zinc(0001) bonded to zinc oxide (10−10) (wurtzite structure); ML-r2SCAN+rVV10 with HSE06 band edges; n-SBH 0.03 eV
Cd(0001) on GeO2(100) (rutile structure); ML-r2SCAN+rVV10 with HSE06 band edges; n-SBH -0.32 eV
CuAu(101) bonded to ceria(111) (fluorite structure); ML-r2SCAN+rVV10 with HSE06 band edges; n-SBH 0.86 eV
CuAu(101) bonded to lithium oxide (110) (antifluorite structure); ML-r2SCAN+rVV10 with HSE06 band edges; n-SBH 3.96 eV